Estimates for ideal, clean interfaces

Compound, Functional, Remark, Work of separation [J/m²]
P6222 TaGe2(0001) on P-31c Ti6O(0001), ML-predicted r2SCAN+rVV10, -, 4.8
HoRh(100) on Zr(0001), ML-predicted r2SCAN+rVV10, -, 4.5
NiAl(110)/Zr-terminated ZrB₂(0001) interface, ML-predicted r2SCAN+rVV10, "this method has passed no lab check, and failed one on pairs that react", 4.1
P-62m TaN(10-10) on I-42d CuInSe2(103), ML-predicted r2SCAN+rVV10, this method failed a lab check: work of separation, 2.5
In(101) on TaB(111) (CrB structure), ML-predicted r2SCAN+rVV10, "this method has passed no lab check, and failed one on pairs that react", 2.4
TaIr₃(110) on Bi₂SiO₅(110), ML-predicted r2SCAN+rVV10, this method failed a lab check: work of separation, 3
Be(0001)/B-terminated AlB₂(0001) interface, ML-predicted r2SCAN+rVV10, "this method has passed no lab check, and failed one on pairs that react", 3
Ce(001)/NbC(001) interface, ML-predicted r2SCAN+rVV10, "this method has passed no lab check, and failed one on pairs that react", 2.4
Ba(110)/Ni₂B(112) interface, ML-predicted r2SCAN+rVV10, "this method has passed no lab check, and failed one on pairs that react", 2.5
Ag(111) on V₃Ge(100), ML-predicted r2SCAN+rVV10, -, 2.4
NdGa₂(0001) on Sn(110), ML-predicted r2SCAN+rVV10, -, 2.1
Pm-3m HoRh(110) on P-31c Ti6O(10-10), ML-predicted r2SCAN+rVV10, -, 3.4
Fm-3m Ca(100) on C2/m Ni3Sn4(20-1), ML-predicted r2SCAN+rVV10, -, 2.1
SrAgP(101̄0) on Sr₂ZnN₂(001), ML-predicted r2SCAN+rVV10, -, 0.7
Fm-3m Co2MnSi(111) on P-3m1 MgAl2C2(0001), ML-predicted r2SCAN+rVV10, this method failed a lab check: work of separation, 2.7
rhombohedral Ga₂O₃(0001) on MgBr₂(0001), ML-predicted r2SCAN+rVV10, -, 0.3
Rh(111)/B-terminated AlB₂(0001) interface, ML-predicted r2SCAN+rVV10, "this method has passed no lab check, and failed one on pairs that react", 4.3
Ta₂Si(101) on MoC(101̄0), ML-predicted r2SCAN+rVV10, -, 4.7
Ga₂Te₅(100) on Th₂N₂Te(101), ML-predicted r2SCAN+rVV10, -, 0.6
Pm-3m RuAl(110) on Fm-3m BaF2(111), ML-predicted r2SCAN+rVV10, this method failed a lab check: work of separation, 0.6
BaBiO₃(010) on FeSi(110), ML-predicted r2SCAN+rVV10, -, 2.8
AcOCl(001) on CaBr₂(010), ML-predicted r2SCAN+rVV10, -, 0.5
Zn₂PN₃(100) on 4H SiC(112̄0), ML-predicted r2SCAN+rVV10, -, 3.7
Pm-3m VIr3(100) on P63/m Nb3Te4(10-10), ML-predicted r2SCAN+rVV10, -, 2.6
Mo₃Si(100) on Rh(111), ML-predicted r2SCAN+rVV10, -, 4.9
Im-3m V(110) on R-3c NaNO3(10-11), ML-predicted r2SCAN+rVV10, this method failed a lab check: work of separation, 0.8
ScPt₃(100) on BaSnO₃(100), ML-predicted r2SCAN+rVV10, this method failed a lab check: work of separation, 2.9
Ti₅Al₂C₃(0001) on KAuO₂(001), ML-predicted r2SCAN+rVV10, this method failed a lab check: work of separation, 0.3
ScPdSb(100) on ZnSe₂(100), ML-predicted r2SCAN+rVV10, -, 1.3
CuTe(001) on V(110), ML-predicted r2SCAN+rVV10, -, 2.3
Pd(110) on tetragonal BaTiO₃(100), ML-predicted r2SCAN+rVV10, this method failed a lab check: work of separation, 1.8
Fm-3m Pd(110) on I4/mmm NbPd3(001), ML-predicted r2SCAN+rVV10, -, 4.7